Provenance: each value below was estimated by a machine-learned model emulating the named method, and none was calculated or measured. Some random noise has been added.

Estimated pair binding energy (neutral charge states, negative if unbound) for Ca on a host lattice site adjacent to the Ba-on-Si substitution in Si (ML-estimated HSE06): about 2.5 eV.
In this work, the best-site segregation energy for C on the Si sublattice in the interfacial region of TaSn2/SiGe(001) (remark: an idealized interface) at the ML-estimated r2SCAN level is about -0.4 eV.
Note that the ML-estimated HSE06 binding energy (neutral pair relative to its separate neutral parts, positive if bound) for a vacancy left by a missing O atom directly beside the Sc_i defect in hafnon, HfSiO4 is 2.5 eV.
The relaxed work of separation obtained with ML-estimated r2SCAN+rVV10 for an overlayer of Ru(0001) on MgO(001) (rock salt structure) with F at 5.7 atoms per nm² at the buried interface (remark: this method failed a lab check: a work of adhesion's change between two substrates) is about 0.9 J/m².
With exchange and correlation described by ML-estimated r2SCAN+rVV10, the relaxed film-substrate work of separation for Li(110) deposited over 3.7 atoms of F per square nanometre on wurtzite-type AlN(11-20) (remark: this method failed its lab check) is 1.90 J/m².
